Surrogate-model predictions

compound & symmetry & case & method & result \\
\hline
Hf0.5Zr0.5O2 in hafnia's polar orthorhombic form, with Hf and Zr in alternate (001) planes & - & Cu substituting for Hf next to Ge on the Zr sublattice & estimated HSE06 & energy lowering upon pairing, Cu_Hf(0) + Ge_Zr(0) → Cu_Hf–Ge_Zr(0) 0.64 eV \\
diamond cubic Si & - & substitutional phosphorus atom adjacent to a substitutional vanadium atom & estimated hybrid DFT (HSE06) & E_bind for P_Si^• + vanadium_Si′ → (P_Si-vanadium_Si)^× (isolated defects minus complex) 0.98 eV \\
bromellite (BeO) & - & Hf_Be-V_Be complex & ML-estimated HSE06 & energy gain upon Hf_Be(0) + v_Be(-2) → Hf_Be–v_Be(-2) 0.9 eV \\
monoclinic HfO2 & P21/c & interstitial Cu next to interstitial Li & ML-predicted HSE06 & reaction energy gain for Cu_i(+3) + Li_i(+1) → Cu_i–Li_i(+4) -0.4 eV \\
3C-SiC & - & Ge-on-C substitution as a nearest neighbour of the C vacancy & ML-estimated HSE06 & energy gain upon Ge_C(0) + v_C(+2) → Ge_C–v_C(+2) 0.9 eV \\
rutile GeO2 & P42/mnm & substitutional Zr on the Ge site in the first coordination shell of a single La atom replacing Ge & surrogate HSE06 & binding energy (Fermi level at the conduction band's bottom) 0.12 eV \\
sapphire (Al2O3) & - & B replacing an Al atom paired with La at an Al site & ML-estimated HSE06 & energy lowering upon pairing, B_Al(0) + La_Al(0) → B_Al–La_Al(0) 0.63 eV \\
bulk 2H-MoS2 & - & nearest-neighbor pair of an O interstitial and a Hf_Mo substitution & estimated HSE06 & charge-conserving binding energy for Hf_Mo(0) + O_i(0) → Hf_Mo–O_i(0) 0.48 eV \\
rutile TiO2 & - & S on O's site next to interstitial Cr & surrogate HSE06 & pair binding energy at total charge +1 0.18 eV \\
wurtzite AlN & - & Mn_Al-N_i complex & ML-predicted HSE06 & stabilization energy of the pair in Mn_Al(+1) + N_i(+1) → Mn_Al–N_i(+2) 0.35 eV \\
sinoite (Si2N2O) & - & Ca on Si's site next to a vacancy of Si & ML-HSE06 & fixed-charge binding energy for Ca_Si(-2) + v_Si(-2) → Ca_Si–v_Si(-4) -0.59 eV \\
In0.5Ga0.5As, with In and Ga in alternate (001) planes (the real alloy is mostly random) & - & Na_In substitutional defect immediately neighbouring Si occupying one In site & ML-HSE06 & binding energy of the pair in charge state -1 0.65 eV \\